Estimates, from a fitted model

Columns: ML-estimated volume per atom [Å³ per atom]; ML-estimated thermal conductivity [W m⁻¹ K⁻¹]
CuC4N2Cl2F4: 15.53 1.6
TiH2C2S6: 18.72 2.1
GeMn2: 13.61 7.0
C3CuH7HfNO: 9.95 1.7
orthorhombic C2ORb5 (space group P212121, no. 19): 31.0 0.80
Sc0.75Zr0.25F3.4: 14.20 4.5
FeNbSb6: 22.8 2.4